These calculated values have been blurred a little, so none is exact

2H-WSe2 in P63/mmc, Mo on W's site next to P on Se's site; approximate HSE06; binding energy for all-neutral constituents: 0.44 eV
α-GaN, Ca_Ga-Be_i pair; approximate HSE06; association energy for Ca_Ga(-1) + Be_i(+2) → Ca_Ga–Be_i(+1): 1.84 eV
InGaZnO4 in P2/m, Al on Zn's site next to N on O's site, an ordered alloy; approximate HSE06 (remark: Al_Zn–N_O(+5) has rearranged away from the named sites; Al_Zn–N_O(+5) may not be converged; the host may rearrange around Al_Zn–N_O(+5); N_O(+5) may not be converged); binding energy for E_F pinned at the valence band's top: -2.06 eV
hexagonal La2O3, vacancy on the O sublattice adjacent to the V_O defect; approximate HSE06 (remark: a level of v_O(-1) may be missing); association energy for v_O(-2) + v_O(-1) → v_O–v_O(-3): 0.8 eV
wurtzite AlN, interstitial N and B on the Al sublattice on neighbouring sites; approximate HSE06; fixed-charge binding energy (q = +1): 1.15 eV
4H-CSi, complex of silicon-site scandium and silicon-site vanadium; approximate DFT-HSE06; binding energy (Sc(Si)^-1 + vanadium(Si)^-1 -> (Sc(Si)–vanadium(Si))^-2, energy cost of separating the pair): -0.52 eV
β-Si3N4, Ti replacing a Si atom next to the Si vacancy; approximate HSE06 (remark: the host may rearrange around Ti_Si–v_Si(-2); Ti_Si–v_Si can rearrange into a lower defect; v_Si can rearrange into a lower defect); binding energy associated with Ti_Si(0) + v_Si(-2) → Ti_Si–v_Si(-2): 0.79 eV
sapphire (Al2O3), Mg occupying one Al site with substitutional La on the Al site as its nearest neighbour; approximate HSE06; fixed-charge binding energy (q = 0): 1.01 eV